ML estimates for known or invented materials.

[ML-r2SCAN] glassy Fe₀.₆₅Mo₀.₁₅B₀.₂ (remark: a learned potential made the glass): ΔE_form = 0.09 eV per atom
[ML-r2SCAN] HfGe (R-3): average linear thermal expansion coefficient at 300 K = 9.0 ×10⁻⁶ K⁻¹
[ML-r2SCAN] Co₂ZrLa (P4/mmm, no. 123): ΔHf = -0.09 eV per atom
[ML-r2SCAN] ZnSnF₆ (zinc hexafluorostannate) (R3̄, no. 148): effective mass of electrons = 0.54 mₑ
[ML-r²SCAN with HSE06 band edges] MgEr/AlN (0001̄) (remark: this method failed a lab check; 4f levels left out): Schottky barrier to the conduction band = 1.74 eV
[ML-r2SCAN] Rh₃Os(0001) slab (P6₃/mmc, no. 194): specific surface energy = 2.40 J m⁻²
[ML-r²SCAN+rVV10] Ga₂Sr₃ (C2/m, no. 12): shear modulus μ = 14.0 GPa
[ML-HSE06 with spin–orbit coupling] In0.75Al0.25As/InP0.5625Sb0.4375 on Hg0.625Cd0.375S(001) (remark: this method failed a lab check): conduction band offset Ec(second layer) − Ec(first layer) = 0.15 eV
[ML-r2SCAN] SiYLaOxNy glass (Si:Y:La = 49:45:6, O:N = 73:27) (remark: a learned potential made the glass): energy of formation per atom = -2.84 eV per atom
[ML-r²SCAN+rVV10] ScInS₂(001) slab (Pnma, no. 62): valence band maximum below the vacuum level = 5.43 eV
[ML-r2SCAN] Sc2MgZr (P4/mmm): bulk modulus K = 59 GPa
[ML-r²SCAN+rVV10 with HSE06 band edges] P3̄m1 Sc₂C (011̄1)/Fm3̄m K₂Se (110) stack (remark: this method failed a lab check): Schottky barrier to the conduction band = 0.10 eV